Cs₃HO₈S₂ (space group C2/m), S vacancy; ML-DFT-HSE06 (remark: further charges may be stable); (0/-1) thermodynamic transition level above the valence band edge: 3.68 eV
BeCdS₂ (space group Pna2₁), Li-for-Cd substitution; ML-r2SCAN with HSE06 band edges (remark: further charges may be stable); (0/-1) thermodynamic transition level above the valence band edge: 0.50 eV
MgNa₂SnTe₄ (space group Cc), N-for-Te substitution; ML-r2SCAN+rVV10 with HSE06 band edges (remark: further charges may be stable); (0/-1) thermodynamic transition level above the valence band edge: 0.49 eV
CdInPSe (space group R3m), C-for-P substitution; ML-DFT-HSE06 (remark: further charges may be stable); (0/-1) thermodynamic transition level above the valence band edge: 0.04 eV
antimony sulfate (space group P2₁/c), As-for-Sb substitution; ML-r2SCAN with HSE06 band edges (remark: further charges may be stable); (0/-1) thermodynamic transition level above the valence band edge: 3.83 eV
UI3ClO (space group Cc), Ta on U's site; ML-DFT-HSE06 (remark: further charges may be stable); (0/-1) thermodynamic transition level above the valence band edge: 0.81 eV
AlIn₂P₃ (space group Imm2), C-for-P substitution; ML-DFT-HSE06 (remark: further charges may be stable); (0/-1) thermodynamic transition level above the valence band edge: 0.04 eV
Ba₇Ga₆HfO₁₈ (space group R-3), O vacancy; ML-r2SCAN with HSE06 band edges (remark: further charges may be stable); (0/-1) thermodynamic transition level above the valence band edge: 4.87 eV
Ag₂F₆Zr (space group P-1), S-for-F substitution; ML-DD-RSH-CAM (remark: further charges may be stable); (0/-1) thermodynamic transition level above the valence band edge: 3.85 eV
SrCaZr2O6 (space group Cmmm), Re on Zr's site; ML-r2SCAN with HSE06 band edges (remark: further charges may be stable); (0/-1) thermodynamic transition level above the valence band edge: 4.10 eV
BaNa₂Se₂ (space group Pnma), Na vacancy; ML-DFT-HSE06 (remark: further charges may be stable); (0/-1) thermodynamic transition level above the valence band edge: 0.50 eV
ordered Cd₀.₅Mg₀.₅Se (space group P-4m2), As-for-Se substitution; ML-DFT-HSE06 (remark: further charges may be stable); (0/-1) thermodynamic transition level above the valence band edge: 1.18 eV
kesterite silver zinc tin sulfide, Sb-for-Sn substitution; ML-DFT-HSE06 (remark: further charges may be stable); (0/-1) thermodynamic transition level above the valence band edge: 1.53 eV
AgMgO₄P (space group R3m), Br-for-O substitution; ML-DFT-HSE06 (remark: further charges may be stable); (0/-1) thermodynamic transition level above the valence band edge: 3.01 eV
Ca3Sc2Si3O12 (space group Ia-3d), Co on Sc's site; ML-DFT-HSE06 (remark: further charges may be stable); (0/-1) thermodynamic transition level above the valence band edge: 2.22 eV
Ba₃S₇Zr₂ (space group Pnma), Ni-for-S substitution; ML-DFT-HSE06 (remark: further charges may be stable); (0/-1) thermodynamic transition level above the valence band edge: 1.61 eV
ordered CdSe₀.₂₅S₀.₇₅ (space group R3m), Li-for-Cd substitution; ML-r2SCAN+rVV10 with HSE06 band edges (remark: further charges may be stable); (0/-1) thermodynamic transition level above the valence band edge: 0.12 eV
bismuth oxyselenide (space group R-3m), Se on the Bi site; ML-r2SCAN+rVV10 with HSE06 band edges (remark: further charges may be stable); (0/-1) thermodynamic transition level above the valence band edge: 0.82 eV
O₅Rb₄U (space group I4/m), N-for-O substitution; ML-r2SCAN with HSE06 band edges (remark: further charges may be stable); (0/-1) thermodynamic transition level above the valence band edge: 2.13 eV
InIrS₃ (space group R3m), In vacancy; ML-DD-RSH-CAM (remark: further charges may be stable); (0/-1) thermodynamic transition level above the valence band edge: 0.37 eV
B₆O₁₈Sr₇Zr (space group R-3), C-for-O substitution; ML-r2SCAN with HSE06 band edges (remark: further charges may be stable); (0/-1) thermodynamic transition level above the valence band edge: 2.96 eV
Ho₂S₂Te (space group P-3m1), N-for-Te substitution; ML-r2SCAN+rVV10 with HSE06 band edges (remark: further charges may be stable; 4f levels left out); (0/-1) thermodynamic transition level above the valence band edge: 0.15 eV
O₄RuY (space group P2/c), O vacancy; ML-DFT-HSE06 (remark: further charges may be stable); (0/-1) thermodynamic transition level above the valence band edge: 1.77 eV
ZnSiAsP (space group I212121), Li on Zn's site; ML-DD-RSH-CAM (remark: further charges may be stable); (0/-1) thermodynamic transition level above the valence band edge: 0.02 eV
Ga₂GeSe (space group I-42d), N-for-Se substitution; ML-DFT-HSE06 (remark: further charges may be stable); (0/-1) thermodynamic transition level above the valence band edge: 0.01 eV
tungsten ditelluride (space group P6₃/mmc), Te vacancy; ML-DD-RSH-CAM (remark: further charges may be stable); (0/-1) thermodynamic transition level above the valence band edge: 0.96 eV
CCa₂O₆Pd (space group P2₁/c), O vacancy; ML-DFT-HSE06 (remark: further charges may be stable); (0/-1) thermodynamic transition level above the valence band edge: 2.03 eV
AlAsGe (space group P2₁/m), Al vacancy; ML-r2SCAN with HSE06 band edges (remark: further charges may be stable); (0/-1) thermodynamic transition level above the valence band edge: 0.18 eV
Ga2Se5 (space group Cmc21), N on Se's site; ML-r2SCAN+rVV10 with HSE06 band edges (remark: further charges may be stable); (0/-1) thermodynamic transition level above the valence band edge: 0.57 eV
SrMgGe (space group Pnma), Cr on Ge's site; ML-r2SCAN with HSE06 band edges (remark: further charges may be stable); (0/-1) thermodynamic transition level above the valence band edge: 0.20 eV
ordered Ga₀.₈₇₅Al₀.₁₂₅Sb (space group F-43m), Mg-for-Ga substitution; ML-r2SCAN+rVV10 with HSE06 band edges (remark: further charges may be stable); (0/-1) thermodynamic transition level above the valence band edge: 0.01 eV
Ag₂GeHgS₂Se₂ (space group Pc), Hg vacancy; ML-r2SCAN with HSE06 band edges (remark: further charges may be stable); (0/-1) thermodynamic transition level above the valence band edge: 0.27 eV